Neural-network predictions for possibly hypothetical materials (not calculations).

We ran ML-r2SCAN on the (001) surface of Zn9Cu5Si3Ni6 in P4/nmm and found that its γ_surf is 1.22 J m⁻².